Calculated results with some random noise added

SiC in F-43m, B migration by the vacancy mechanism, 3C, on C's site, paired with a vacancy of C, charge +1
functional: approximate r2SCAN
migration barrier (in all three dimensions): 6.4 eV

ferroelectric orthorhombic HfO2, oxygen-site vacancy adjacent to a nitrogen dopant on an oxygen site
functional: approximate HSE06
remark: a level of N_O–v_O may be missing
transition level above valence band (+1/0): 4.41 eV

GaN, iron dopant on a gallium site adjacent to a cadmium dopant on a gallium site
functional: approximate HSE06
binding energy (positive if they attract) (Cd_Ga(-1) + Fe_Ga(0) → Cd_Ga–Fe_Ga(-1)): -0.32 eV

monoclinic ZrO2, gallium dopant on a zirconium site adjacent to a fluorine dopant on an oxygen site
functional: approximate HSE06
transition level above valence band (+1/0): 0.39 eV

Al2O3 in R-3c, antimony interstitial migration, corundum, q = -1
functional: approximate HSE06
remark: In r2SCAN a form with the displaced host atom further from the guest, or the host further rearranged, lies up to 0.2 eV below the lowest compact form
migration barrier (in all three dimensions): 1.04 eV

HfZrO4 in Pc, titanium dopant on a hafnium site adjacent to a scandium dopant on a hafnium site, an ordered alloy
functional: approximate HSE06
remark: the host may rearrange around Sc_Hf–Ti_Hf(+1); the host may rearrange around Sc_Hf–Ti_Hf(+2)
transition level above valence band (+2/+1): 0.16 eV

rhombohedral LaAlO3, hydrogen interstitial defect adjacent to an aluminum-site vacancy
functional: approximate HSE06
remark: the host may rearrange around v_Al–H_i(0); the host may rearrange around v_Al(-1)
binding energy (positive if they attract) (v_Al(-1) + H_i(+1) → v_Al–H_i(0)): 1.99 eV

β-Si3N4 in P63/m, B on Si's site next to interstitial O
functional: approximate HSE06
remark: B_Si–O_i can rearrange into a lower defect
binding energy (positive if they attract) (B_Si(-1) + O_i(0) → B_Si–O_i(-1)): 0.82 eV

InGaZnO4 in P2/m, lanthanum interstitial migration, ordered crystalline, q = +3
functional: approximate HSE06
remark: In r2SCAN another form that isn't compact lies up to 0.5 eV below the one that the barrier counts from
migration barrier (along [0 1 0]): 1.85 eV